Machine-learning estimates, not calculations

Calculations on the Li3Sb (110)/KO (010) interface with ML-r²SCAN+rVV10 yield a work of separation W_sep of 0.52 J m⁻².
Calculations on I4/mmm MoSi2(110) on R-3m Bi3Se4(0001) with ML-r²SCAN+rVV10 yield a work of separation W_sep of 1.28 J m⁻².
With ML-r²SCAN+rVV10, we obtain for the TiAl3 (101)/TaP (001) interface a work of separation W_sep of 4.06 J m⁻².
With ML-r²SCAN+rVV10, we obtain for the Mo2N (101)/Mg (10-10) interface a work of separation W_sep of 2.96 J m⁻².
Calculations on the CdSnAs2 (101)/MgF2 (110) interface with ML-r²SCAN+rVV10 yield a work of separation W_sep of 0.39 J m⁻².
Calculations on the Mo2N (100)/BaMg2P2 (0001) interface with ML-r²SCAN+rVV10 (remark: this method failed a lab check: work of separation) yield a work of separation W_sep of 1.58 J m⁻².
Calculations on La(001) on ZrO2(001) (tetragonal zirconia structure) with ML-r²SCAN+rVV10 (remark: this method failed a lab check: a work of adhesion's change between two substrates) yield a work of separation W_sep of 1.63 J m⁻².
Calculations on the Ni3Sn4 (001)/Pt3Te4 (0001) interface with ML-r²SCAN+rVV10 yield a work of separation W_sep of 1 J m⁻².
With ML-r²SCAN+rVV10, we obtain for Fm-3m Li2Se(110) on Pa-3 PtP2(110) a work of separation W_sep of 1.1 J m⁻².
Calculations on the LaSn3 (111)/cubic C (111) interface with ML-r²SCAN+rVV10 (remark: this method failed a lab check: work of separation) yield a work of separation W_sep of 3.65 J m⁻².
With ML-r²SCAN+rVV10, we obtain for the ScSi (010)/Zn2V2O7 (111) interface (remark: this method failed a lab check: work of separation) a work of separation W_sep of 2.01 J m⁻².
Calculations on the NiGe (001)/TiSi2 (001) (Cmcm) interface with ML-r²SCAN+rVV10 yield a work of separation W_sep of 2.2 J m⁻².